Machine-learning estimates, not calculations

{"formula": "polar orthorhombic HfO2", "case": "Cu on Hf's site next to a vacancy of O", "xc": "estimated HSE06", "remark": "shallow levels aren't counted", "-3/-4 charge-state transition energy above the VBM [eV]": 5.76}
{"formula": "α-quartz SiO2", "case": "Y occupying one Si site with Cu at a site normally held by Si as its nearest neighbour", "xc": "ML-estimated HSE06", "remark": "shallow levels aren't counted", "ε(-2/-3) referenced to the valence band edge [eV]": 4.84}
{"formula": "θ-Al2O3", "case": "complex of N at an O site and Se replacing an O atom", "xc": "surrogate HSE06", "remark": "shallow levels aren't counted", "transition level above valence band (+1/0) [eV]": 2.65}
{"formula": "wurtzite AlN", "case": "Ca atom occupying an Al site next to Sr at an Al site", "xc": "ML-estimated HSE06", "remark": "shallow levels aren't counted", "transition level above valence band (+2/+1) [eV]": 0.28}